compound; space group; case; functional; remark; result
Sc2GaAl; Fm-3m; (111) surface; ML-RPBE; -; DFT-RPBE HCOO adsorption energy -3.05 eV
hexagonal SrP₅ (101̄0) surface; #191; -; ML-r²SCAN; -; ΔE_ads(OH) at the r²SCAN level -1.02 eV
K4H3C4F5; Pm-3m; -; ML-r2SCAN+rVV10; -; electron effective mass 1.12 m_e
Y(0001)/ZrO₂(001) (tetragonal zirconia type); -; -; ML-r2SCAN+rVV10; this method failed a lab check; work of separation 2.38 J m⁻²
La10YCoGe2; Cm; -; ML-r²SCAN; -; bulk elastic modulus 32.0 GPa
triclinic C₁₀H₁₂AgN₇O₃; #2; -; ML-r²SCAN; -; mh 9.0 m_e
monoclinic Zn₂Li₃SbO₆; #12; cobalt incorporated on the zinc sublattice; ML-r2SCAN with HSE06 band edges; further charges may be stable; E(0/1−) - E_VBM 4.59 eV
cubic V₂Al₃Y₃O₁₂; #230; yttrium vacancy hopping, ion charge: 2, path: the easiest; ML-r2SCAN on a learned potential's paths; -; Em 2.70 eV
ZnGeSb2; I-42d; (110) surface; ML-r2SCAN+rVV10; -; ionization potential 4.71 eV
largely disordered AlZr on an amorphous ZrO₂ substrate; -; -; ML-r²SCAN; "a learned potential made the glass; this method failed a lab check"; EWF 3.66 eV
triclinic Be₁₀GeTcSr₄S₈; #2; -; ML-r2SCAN+rVV10; -; bulk elastic modulus 74 GPa
monoclinic Pt₂Fe₅; #12; -; ML-r²SCAN; -; estimated E_gap 0.00 eV
a-Si₀.₅₇Mg₀.₂₉La₀.₁₄O₁.₆₄; -; -; ML-HSE06; a learned potential made the glass; estimated bandgap energy with band tails included 5.63 eV
tetragonal Cu₂LiCsSb₂ (100) surface; #123; -; ML-r²SCAN; -; specific surface energy 0.38 J m⁻²
orthorhombic HfMnCu₂S₄; #33; -; ML-r2SCAN+rVV10; -; electron effective mass 1.51 m_e
trigonal MnCuO₄ (011̄2) surface; #152; -; ML-r2SCAN+U; -; specific surface energy 0.24 J m⁻²
SrZr₀.₇₅Sn₀.₂₅O₃/SrSnO₃, strained to KNbO₃ (001); -; -; an ML model of a dielectric-dependent hybrid with spin–orbit coupling; this method failed a lab check; ΔEv (SrZr₀.₇₅Sn₀.₂₅O₃ relative to SrSnO₃) 0.13 eV
BaGeTeO6; P-6c2; N on O's site; ML-r2SCAN with HSE06 band edges; further charges may be stable; E(0/1−) - E_VBM 2.95 eV
HfC on GaP(110); -; -; ML-r²SCAN; -; γ_int 0.72 J m⁻²
monoclinic Bi₃Y₁₂SbO₂₈ (101) surface; #12; -; ML-r²SCAN; -; specific surface energy 0.96 J m⁻²
monoclinic ZnK₂Te₂S₄; #14; -; ML-r2SCANh; -; static dielectric constant κ 10.6
monoclinic AuSiNS; #15; -; ML-r2SCAN+rVV10; -; estimated E_gap 1.49 eV
HfNi₂Si₂/ZnO(0001); -; -; ML-r²SCAN; -; γ_int -1.69 J m⁻²
triclinic Se₂O₃F₂; #2; selenium self-interstitial; ML-r2SCAN+rVV10 with HSE06 band edges; further charges may be stable; E(0/1−) - E_VBM 3.20 eV